Rough figures, taken from calculations and perturbed at random.

In the approximate DFT-HSE06 description of the lithium-carbon pair (Li_i–C_O) in monoclinic HfO2 (remark: C_O–Li_i(+5) may not be converged), the transition level below conduction band (+5/+1) is 3.1 eV.
The short answer is that the approximate DFT-r2SCAN lowest energy found relative to the nearest pair (charge 0, 4.8 Å apart) for N on O's site next to Si on Sc's site in cubic Sc2O3 (Ia-3) is about 0.82 eV.
The approximate HSE06 + SOC number for the hole barrier from the first layer into the second of ZnTe/InAs on InAs(110) is about -0.25 eV.
Evaluating the migration barrier (in all three dimensions) for diffusion of interstitial potassium in CdTe (+1 charge state) with approximate DFT-r2SCAN gives 0.90 eV.
In approximate DFT-HSE06, the transition level above valence band (+1/0) associated with the vacancy-strontium pair (V_Al–Sr_La) in rhombohedral AlLaO3 (remark: the host may rearrange around Sr_La–v_Al(+1); a lower state of Sr_La–v_Al(+1) may be missing; the host may rearrange around Sr_La–v_Al(0)) is about 0.82 eV.
We consider the beryllium-aluminum pair (Be_Ga–Al_Ga) in GaN, for which the approximate DFT-HSE06 binding energy (positive if they attract) (between neutral defects) is about 0.37 eV.
Evaluating the segregation energy (from the interior of GaAs) for F as an interstitial at the interface of Al0.25Ga0.75As on GaAs(001) (1.56×10¹⁴ per cm²) with approximate DFT-HSE06 gives about -0.6 eV.
